Values estimated by a neural network (not first-principles results):

Q: What does ML-HSE06 hybrid DFT give for the (10-11) surface of MgPtO3 [R-3] (from the bulk band edges)?
A: The IP is 7.55 eV.

Q: What does ML-r2SCAN+rVV10 give for amorphous In36Sn28Al26Si10 oxide (remark: a learned potential made the glass)?
A: The Young's modulus is 118 GPa.